Estimates from a network trained on simulations for possibly hypothetical materials (not simulated directly).

P-4m2 AlGaAs2(001) [zincblende (100)]/P21/c NiAs2(100) interface by ML-r2SCAN+rVV10 (remark: this method failed a lab check) → ideal work of separation 1.11 J/m²
Pnma TiSi(001)/C2/m In2Si2O7(110) interface by ML-r2SCAN+rVV10 (remark: this method failed a lab check) → ideal work of separation 1.82 J/m²
Im-3m Li(111)/C2/m As2Te3(201) interface by ML-r2SCAN+rVV10 (remark: this method failed a lab check) → ideal work of separation 2.04 J/m²
Pm-3m Cu3Au(100)/I-42d ZnSnAs2(110) interface by ML-r2SCAN+rVV10 (remark: this method failed a lab check) → ideal work of separation 1.96 J/m²
P-62m Pt2Ge(11-21)/P4/nmm BiOF(001) interface by ML-r2SCAN+rVV10 (remark: this method failed a lab check) → ideal work of separation 0.57 J/m²
R-3m AgScO2(01-12)/I4/mmm Ba2HfS4(001) interface by ML-r2SCAN+rVV10 (remark: this method failed a lab check) → ideal work of separation 0.74 J/m²
Fm-3m TbN(100)/F-43m Li2AgSb(100) interface by ML-r2SCAN+rVV10 (remark: this method failed a lab check) → ideal work of separation 1.03 J/m²
P-6m2 WN(0001)/Cc Cu2GeSe3(010) interface by ML-r2SCAN+rVV10 (remark: this method failed a lab check) → ideal work of separation 3.18 J/m²